Estimated by a model fitted to DFT

TaMoN(001) (P4/nmm)/AlGaN2(110) (Pmc21) [wurtzite (10-10)] junction | ML-predicted r2SCAN+rVV10 (remark: this method failed a lab check: work of separation) | work per unit area to separate the interface into two free surfaces: 1.9 J m-2
HoN(100) (Fm-3m)/MgF2(100) (P42/mnm) junction | ML-predicted r2SCAN+rVV10 | work per unit area to separate the interface into two free surfaces: 0.5 J m-2
IrGe(001) (Pnma)/Dy2O2Te(101) (I4/mmm) junction | ML-predicted r2SCAN+rVV10 (remark: this method failed a lab check: work of separation) | work per unit area to separate the interface into two free surfaces: 1.28 J m-2
CuScS2(11-20) (P3m1)/CaPtO3(011) (Cmcm) junction | ML-predicted r2SCAN+rVV10 | work per unit area to separate the interface into two free surfaces: 1.73 J m-2
Zr(0001)/polar orthorhombic hafnia-structured ZrO2(210) interface | ML-predicted r2SCAN+rVV10 (remark: this method failed a lab check: a work of adhesion's change between two substrates) | reversible work per unit area to separate the interface into two free surfaces: 2.17 J m-2
YCo5(10-10) (P6/mmm)/CdSe(11-20) (P63mc) junction | ML-predicted r2SCAN+rVV10 (remark: this method failed a lab check: work of separation) | work per unit area to separate the interface into two free surfaces: 1.66 J m-2
TiSi(001) (Pnma)/CaMoO4(112) (I41/a) junction | ML-predicted r2SCAN+rVV10 (remark: this method failed a lab check: work of separation) | work per unit area to separate the interface into two free surfaces: 1.26 J m-2
P4/mmm FePt(100) on Pnnm PtGe2(010) | ML-predicted r2SCAN+rVV10 | work per unit area to separate the interface into two free surfaces: 3 J m-2
Cr2AlC(0001) (P63/mmc)/ScPt3(100) (Pm-3m) junction | ML-predicted r2SCAN+rVV10 | work per unit area to separate the interface into two free surfaces: 5.27 J m-2
TiAl3(101) (I4/mmm)/SrV2O6(001) (Pnma) junction | ML-predicted r2SCAN+rVV10 (remark: this method failed a lab check: work of separation) | work per unit area to separate the interface into two free surfaces: 2.03 J m-2
K2PdCl6(110) (Fm-3m)/SnO2(110) (P42/mnm) junction | ML-predicted r2SCAN+rVV10 | work per unit area to separate the interface into two free surfaces: 0.47 J m-2
Fm-3m MgSe(100) on Fd-3m Si(100) | ML-predicted r2SCAN+rVV10 | work per unit area to separate the interface into two free surfaces: 0.77 J m-2